# Predictions of a model fitted to DFT for materials that may not exist

When Si₀.₈Al₀.₂OxNy glass (N/(N+O) = 0.95) is calculated with ML-r²SCAN+rVV10 (remark: a learned potential made the glass), the formation energy per atom (E_form) is -1.22 eV per atom.
We ran an ML model of a dielectric-dependent hybrid with spin–orbit coupling on a SrSnO₃/CaSnO₃ heterostructure, (001) orientation, at the in-plane lattice constant of PbHfO₃ (remark: this method failed a lab check) and found that its conduction band lineup (CaSnO₃ measured from SrSnO₃) is 0.17 eV.
When orthorhombic Cd₄BaTe₄S (space group Imm2) is calculated with ML-DD-r²SCANH with spin-orbit coupling, the estimated band gap Eg is 1.91 eV.
When amorphous SiO₂/HfO₂ with a mixed-oxide dipole layer (75% Sc, 25% Te) is calculated with ML-DFT-r2SCAN (remark: a learned potential made the glass; this method failed a lab check; the HfO2 is largely crystalline), the threshold voltage shift ΔVth is -0.282 V.
When the (0001) surface plane of rhombohedral AlAsSi₂Te₆ (space group R3) is calculated with ML-r²SCAN+rVV10, the surface energy σ is 0.13 J/m².
When BiTmTe3 (space group P21/m) is calculated with ML-r²SCAN and r²SCAN+rVV10, the ε_inf is 11.3.
When cubic Yb (110) on top of tetragonal Zr₅Te₄ (100) is calculated with ML-r²SCAN+rVV10 (remark: this method failed a lab check), the work of separation per unit area is 1.15 J/m².
We ran ML-DFT-HSE06 on the (10-2) surface of Y2Ge2O7 (space group P21/c) (from the bulk band edges) and found that its valence band maximum below the vacuum level is 8.03 eV.